Surrogate-model predictions

We ran ML-estimated r2SCAN+rVV10 on P63mc ZnO(11-20) on Pnma ScAlO3(001) and found that its W_sep is 1.37 J/m^2.
When P-6m2 NbN(10-12)/F-43m InAs(100) is calculated with ML-estimated r2SCAN+rVV10 (remark: this method failed a lab check: work of separation), the W_sep is 3.14 J/m^2.
We ran ML-estimated r2SCAN+rVV10 on P63/mmc Tb(0001)/P6/mmm TaB2(10-12) and found that its W_sep is 4.26 J/m^2.
When Pa-3 PdAs2(110)/Pm-3m HoTl(110) is calculated with ML-estimated r2SCAN+rVV10, the W_sep is 2.29 J/m^2.
When Fm-3m NiSi2(111)/P42/mnm CrO2(100) is calculated with ML-estimated r2SCAN+rVV10, the W_sep is 1.94 J/m^2.
When Pm-3m LaPd3(110)/P-3m1 La2O2Se(01-11) is calculated with ML-estimated r2SCAN+rVV10 (remark: this method failed a lab check: work of separation), the W_sep is 1.39 J/m^2.
We ran ML-estimated r2SCAN+rVV10 on Fm-3m Pb(110) on I41/amd Sn(101) and found that its W_sep is 0.97 J/m^2.
When Cmcm Y3Ge4(001)/P21212 Pd7Se4(100) is calculated with ML-estimated r2SCAN+rVV10, the W_sep is 2.96 J/m^2.